Calculated results with some random noise added

Within approximate HSE06, the nearest-neighbour pair of B on the Si sublattice and a single Cl atom replacing C in 4H-SiC (P63mc) is found to have an energy gain upon B_Si(-1) + Cl_C(+2) → B_Si–Cl_C(+1) of 2.56 eV.
F on O's site next to interstitial N in monoclinic HfO2 was studied in approximate HSE06 (remark: F_O–N_i can rearrange into a lower defect; N_i can rearrange into a lower defect), where its charge-conserving binding energy for F_O(+1) + N_i(+1) → F_O–N_i(+2) equals 0.03 eV.
Substitutional Y on the Al sublattice beside Y in place of one Al atom in wurtzite AlN was studied in approximate HSE06, where its equilibrium binding energy at mid-gap equals -0.56 eV.